Surrogate-model predictions

diamond, interstitial Be next to interstitial H / ML-HSE06 (remark: shallow levels aren't counted) / transition level above valence band (0/-1) 5.06 eV
cubic Y2O3 (Ia-3), O interstitial beside a S atom occupying an O site / estimated HSE06 (remark: shallow levels aren't counted) / thermodynamic charge transition level (0/-2) from the valence band 3.03 eV
monoclinic HfO2, In_Hf substitutional defect and a vacancy left by a missing Hf atom side by side / surrogate HSE06 (remark: shallow levels aren't counted) / E(0/-1) − E_VBM 1.14 eV
wurtzite AlN (P63mc), Zn_Al substitution beside a N atom occupying an Al site / ML-estimated HSE06 (remark: shallow levels aren't counted) / transition level above valence band (-2/-3) 4.23 eV